Within ML-r2SCAN+rVV10, Li<sub>2</sub>Ca<sub>2</sub>BiAs in P-6m2 is found to have an effective mass (holes) of 0.278 m0.
Within ML-DFT-r2SCAN, Er<sub>2</sub>SF<sub>4</sub> in R-3m is found to have an effective mass (holes) of 1.21 m0.
SrCa<sub>26</sub>(O<sub>2</sub>)<sub>27</sub> in I4/mmm was studied in ML-DFT-r2SCAN, where its effective mass (holes) equals 3.9 m0.
Zn<sub>2</sub>GeO<sub>3</sub> in C2/c was studied in ML-DFT-r2SCAN, where its effective mass (holes) equals 1.35 m0.
ZnMg<sub>2</sub>Te<sub>3</sub> in Imm2 was studied in ML-HSE06 with spin-orbit coupling where it matters, averaged at 300 K, over all directions, where its direction-averaged hole mass from HSE06 equals 0.65 m0.
Sb<sub>2</sub>SiSe<sub>7</sub> in P-1 was studied in ML-r2SCAN+rVV10, where its effective mass (holes) equals 1.64 m0.
Within ML-r2SCAN+rVV10, C<sub>7</sub>Sr<sub>5</sub>FeNO<sub>5</sub> in P2<sub>1</sub>/c is found to have an effective mass (holes) of 5.7 m0.
Within ML-r2SCAN+rVV10, KAu<sub>3</sub>I<sub>17</sub>Br in P321 is found to have an effective mass (holes) of 1.55 m0.